Estimates, from a fitted model

For the model, LiCu6S8 gets an ML-estimated lattice contribution to the thermal conductivity of 8.5 W/(m K).